{"formula": "amorphous HfO2 covered by crystalline TaWN2", "xc": "ML-r²SCAN", "remark": "a learned potential made the glass", "work of separation W_sep without relaxation [J m⁻²]": 1.36}
{"formula": "amorphous Sr–Sb–Se (27 at.% Sr, 25 at.% Sb and 48 at.% Se)", "xc": "ML-r²SCAN+rVV10", "remark": "a learned potential made the glass", "mass per unit volume [g/cc]": 5.04}
{"formula": "NbCrCo", "sg": "Imma", "xc": "ML-r²SCAN", "bulk modulus B0 [GPa]": 206}
{"formula": "bilayer V2CuS4", "xc": "ML-r²SCAN+rVV10", "remark": "this method failed a lab check", "separation work [J m⁻²]": 0.423}
{"formula": "Zr2Ga on GaAs(110)", "xc": "ML-r²SCAN with HSE06 band edges", "remark": "this method failed a lab check", "n-SBH [eV]": 0.47}
{"formula": "AlZnPdO4", "sg": "Pnma", "xc": "ML-r²SCAN", "rigidity modulus [GPa]": 73}
{"formula": "monoclinic ThTl2GePbS8", "sg": "#5", "xc": "ML-HSE06", "high-frequency dielectric constant": 6.77}
{"formula": "hexagonal WC (10-10) on a rhombohedral CdCl2 (0001) substrate", "xc": "ML-r²SCAN+rVV10", "remark": "this method failed a lab check", "interface separation energy [J m⁻²]": 0.25}
{"formula": "amorphous Ta76Si13Ir11 oxynitride with 5% N", "xc": "ML-r²SCAN+rVV10", "remark": "a learned potential made the glass", "energy of formation from the elements [eV atom⁻¹]": -2.82}
{"formula": "cubic UNi4Pt", "sg": "#216", "xc": "ML-r²SCAN", "plasma frequency ωp [eV]": 2.36}
{"formula": "hexagonal Au2Al2Sn(11-20) slab", "sg": "#194", "xc": "ML-r²SCAN", "E_surf [J m⁻²]": 0.94}
{"formula": "orthorhombic Co3Rh5", "sg": "#65", "xc": "ML-r²SCAN", "predicted band-gap energy [eV]": 0.00}
{"formula": "W", "sg": "Pm-3n", "case": "dilute La solute", "xc": "ML-r²SCAN", "solution enthalpy referenced to the pure solute element [eV]": 5.23}
{"formula": "Ba2MnSi2O7", "sg": "P-421m", "xc": "ML-r²SCAN", "rigidity modulus [GPa]": 37.9}
{"formula": "orthorhombic ZrCoGe", "sg": "#62", "xc": "ML-PBEsol", "bulk modulus B0 [GPa]": 173}
{"formula": "trigonal Hf2Ga2N(20-21) slab", "sg": "#143", "xc": "ML-r²SCAN+rVV10", "E_surf [J m⁻²]": 1.71}
{"formula": "rhombohedral Mg3Al4In2Se12", "sg": "#166", "xc": "ML-r²SCAN+rVV10", "hole effective mass mh* [mₑ]": 2.00}
{"formula": "monoclinic CuSe2I", "sg": "#14", "xc": "ML-r²SCAN+rVV10", "rigidity modulus [GPa]": 11.3}
{"formula": "rhombohedral Mg2NbN3", "sg": "#161", "case": "N antisite on the Nb site (N(Nb))", "xc": "ML-r²SCAN with HSE06 band edges", "remark": "further charges may be stable", "acceptor ionization energy (0/-) [eV]": 1.84}
{"formula": "trigonal AlSiAs", "sg": "#156", "xc": "ML-r²SCAN", "remark": "without LO-TO splitting", "ω_max(Γ) [cm-1]": 447}
{"formula": "monoclinic calcium pyroarsenate", "sg": "#12", "xc": "ML-HSE06 with spin-orbit coupling where it matters, over all directions", "electron band mass [mₑ]": 0.51}
{"formula": "cubic SrLaNiTaO6", "sg": "#216", "xc": "ML-r²SCAN+U and HSE06", "total (electronic + ionic) dielectric constant": 35.0}
{"formula": "Fm-3m Au(111) on I-4 Cu2ZnSnS4(100)", "xc": "ML-r²SCAN+rVV10", "remark": "this method failed a lab check", "interface separation energy [J m⁻²]": 1.14}
{"formula": "orthorhombic K2HfO3", "sg": "#36", "case": "Fe dopant on a K site (Fe(K))", "xc": "ML-HSE06", "remark": "further charges may be stable", "acceptor ionization energy (0/-) [eV]": 5.09}